A fitted model's guesses for materials that may not exist

compound, symmetry, case, method, remark, result
Os₃MoMn₅Ta₉, Pbam, -, ML-DFT (r2SCAN), -, CIE L* 80.6
CoMnGe₂, P2₁, -, ML-DFT (r2SCAN), -, interband ε_2 at 2 eV 22.7
Sr₃Ca₂P₃O₁₂F, P1, -, ML-r²SCAN+SOC, -, conduction-band spin splitting Δ_c 0.0 meV
AlPdInSi₂, I-4m2, -, ML-DFT (r2SCAN), -, elastic modulus c66 32.6 GPa
Mo₂CrZrO₆, P1, -, ML-hybrid DFT (HSE06), -, real part of the refractive index 2.46
Ru₅Ti₂B₂F, P3₁21, -, ML-DFT (r2SCAN), -, real part ε_1 of the complex permittivity for 633 nm light 16.9
Se₂₀H₁₈N₂O₆, P-1, -, ML-r²SCAN+rVV10, -, T_D 187 K
Rh2VIr, P4/mmm, -, ML-DFT (r2SCAN), -, imaginary part of the dielectric constant at a wavelength of 633 nm 53.0
CuGa₂Mg₇Y₆, Cm, -, ML-DFT (r2SCAN), -, "v_F,rms 2.87 ×10⁵ m/s"
CaScGaCu, Amm2, -, ML-DFT (r2SCAN), -, interband ε_2 at 0.5 eV 56
Mo4CrSi3, P2/m, -, ML-DFT (r2SCAN), -, vibrational Helmholtz free energy at 600 K -86 meV per atom
Ag2PSe3, P212121, "S on Se's site, in the growth that favours it most", ML-r²SCAN with HSE06 band edges, further charges may be stable, defect formation energy at the valence band maximum (q = -1) 2.04 eV